Surrogate-model predictions

| compound | space group | case | functional | remark | result |
|---|---|---|---|---|---|
| wurtzite GaN | P63mc | Ge on Ga's site next to interstitial C | estimated HSE | shallow levels aren't counted | transition level below conduction band (+1/0) 0.88 eV |
| m-hafnium dioxide | - | Ti_Hf–K_i complex | estimated HSE | shallow levels aren't counted | transition level below conduction band (+2/+1) 5.44 eV |
| bixbyite indium sesquioxide | Ia-3 | O_In–F_i complex | ML-HSE | shallow levels aren't counted | transition level below conduction band (+1/0) 1.49 eV |
| zircon-type hafnium orthosilicate | - | Na_Hf–Ti_Hf complex | estimated HSE | shallow levels aren't counted | transition level below conduction band (-1/-3) 5.61 eV |
| baddeleyite (zirconium oxide) | - | I_O–La_Zr complex | ML-estimated HSE | shallow levels aren't counted | transition level below conduction band (+2/0) 4.25 eV |
| C-type yttrium(III) oxide | - | Cu_Y–Se_O complex | ML-predicted HSE | shallow levels aren't counted | transition level below conduction band (+3/+2) 5.03 eV |
| zinc-blende carborundum | - | Cl_Si–W_C complex | estimated HSE | shallow levels aren't counted | transition level below conduction band (0/-1) 0.02 eV |
| diamond cubic elemental silicon | - | complex formed by the cobalt interstitial and the vanadium interstitial | ML-predicted HSE | shallow levels aren't counted | transition level below conduction band (+2/+1) 0.69 eV |
| sinoite (disilicon dinitride oxide) | - | V_N–Li_i complex | estimated HSE | shallow levels aren't counted | transition level below conduction band (0/-1) 1.5 eV |
| 2H-tungsten(IV) selenide | - | Ba_W–V_W complex | ML-estimated HSE | shallow levels aren't counted | transition level below conduction band (0/-1) 0.78 eV |
| InGaZnO4 (indium gallium zinc oxide) | P2/m | Fe_Zn–O_Zn complex, long-range-ordered alloy | ML-HSE | shallow levels aren't counted | transition level below conduction band (-1/-2) 0.04 eV |
| CuAu-type In0.5Ga0.5As | - | Te_As–Fe_i complex, long-range-ordered alloy | surrogate HSE | shallow levels aren't counted | transition level below conduction band (+2/+1) 0.39 eV |
| tetragonal rutile stannic oxide | - | Hf_Sn–Li_Sn complex | ML-estimated HSE | shallow levels aren't counted | transition level below conduction band (+1/0) 2.24 eV |
| c-boron nitride | - | Al_B–Ge_B complex | ML-predicted HSE | shallow levels aren't counted | transition level below conduction band (+1/-1) 0.58 eV |
| monoclinic gallia | - | Ge_Ga–I_O complex | ML-HSE | shallow levels aren't counted | transition level below conduction band (+3/+2) 3.98 eV |
| rutile germanium oxide | - | Cl_i–Cu_i complex | surrogate HSE | shallow levels aren't counted | transition level below conduction band (+3/+2) 2.41 eV |
| beta-trisilicon tetranitride | P63/m | Ge_Si–Mn_i complex | ML-predicted HSE | shallow levels aren't counted | transition level below conduction band (0/-1) 1.76 eV |
| anatase TiO2 | I41/amd | C on Ti's site next to Fe on Ti's site | surrogate HSE | shallow levels aren't counted | transition level below conduction band (+1/0) 2.47 eV |
| sapphire (aluminium oxide) | - | Zr_Al–Cl_i complex | ML-estimated HSE | shallow levels aren't counted | transition level below conduction band (-1/-2) 0.5 eV |
| ordered Hf0.5Zr0.5O2 | Pc | Cu_Zr–V_Hf complex, long-range-ordered alloy | ML-HSE | shallow levels aren't counted | transition level below conduction band (-2/-3) 3.59 eV |